Estimates, from a fitted model

Columns: ML-estimated formation enthalpy [eV per atom]; ML-estimated bulk modulus B [GPa]; ML-estimated volume per atom [Å³]; ML-estimated polycrystalline Young's modulus [GPa]
Tl2RbErCl6 -1.92 17.0 31 21.3
Mg2Ce -0.12 37.7 28 47.8
Ba4MgC4N8Cl2 -1.16 52 17.3 55
K3Rb6Bi3I2Cl24 -1.47 14.1 31 16.6
FeLiH2O3 -1.55 66 8.5 103
Ni2Ti3B -0.55 179 12.6 238
TiY -0.04 60 25 74
Ni9Pb4 0.03 116 14.7 101